Machine-learning estimates, not calculations

At the ML-predicted r2SCAN+rVV10 level, L10 MnPt (001) on top of α-Pt2Si (100) shows a work of separation of 3.65 J m⁻². According to ML-predicted r2SCAN+rVV10, tetragonal BiOI (001) on top of kesterite Cu2ZnSnS4 (100) has a work of separation of 0.18 J m⁻².